# ML estimates for possibly hypothetical materials

Formula; Symmetry; Functional; ε_2^inter(0.75 eV)
AlCu2GaKY2; P4/mmm; ML-DFT-r2SCAN; 30
AuBaCa2Y; P4/mmm; ML-DFT-r2SCAN; 35
B2Mo2Rh; Immm; ML-DFT-r2SCAN; 51
Ba3Au2Sn4; C2/m; ML-DFT-r2SCAN; 20
MnSb2Th6; P-62m; ML-DFT-r2SCAN; 70
Ga2MoNi9; P4/mmm; ML-DFT-r2SCAN; 70
Sb2ZnZr; Amm2; ML-DFT-r2SCAN; 29
ZrRhSi4; F-43m; ML-DFT-r2SCAN; 34
NiPd4; Im-3m; ML-DFT-r2SCAN; 51
AuTe2V; Cmcm; ML-DFT-r2SCAN; 13
Nb4LiC2S; P-6m2; ML-DFT-r2SCAN; 47
CeCu2Mg; Fm-3m; ML-DFT-r2SCAN; 48
Ba3Ga2Au4Zn2; P-3m1; ML-DFT-r2SCAN; 32
Ca2Ga6Pt; P-3m1; ML-DFT-r2SCAN; 68
La3Rh4Sc3; Amm2; ML-DFT-r2SCAN; 50
BaGa6; P4/nbm; ML-DFT-r2SCAN; 38
Ag5B2Pr2Pt5; Pmma; ML-DFT-r2SCAN; 48
La4Pt3; R-3c; ML-DFT-r2SCAN; 50
Y2MnRu3; P63/mmc; ML-DFT-r2SCAN; 65
AuCuSn2; P-3m1; ML-DFT-r2SCAN; 49
Sr2Rh2Si; C2/c; ML-DFT-r2SCAN; 29
NbCuNi2B2; P6/mmm; ML-DFT-r2SCAN; 42
BiPb3Pt; P4_2/mnm; ML-r²SCAN+rVV10; 72
Ge3ZnZr; P2/m; ML-DFT-r2SCAN; 41
Ga4LaTe3; P4/mmm; ML-DFT-r2SCAN; 24
Np2BrCl8; C2/m; ML-r²SCAN+rVV10; 0.6
CuGaNiPd; I-4m2; ML-DFT-r2SCAN; 17
LaNi4Pd2; P4_2/mnm; ML-DFT-r2SCAN; 54
Co3Ge3Pd3Ru4Pt3; P-6; ML-DFT-r2SCAN; 70
Al8Pd4Sr; I4/mmm; ML-DFT-r2SCAN; 46
AlCa5Rh14Sn12Y3; R3m; ML-DFT-r2SCAN; 41
CuNi3Si12Sm4; P-62m; ML-DFT-r2SCAN; 44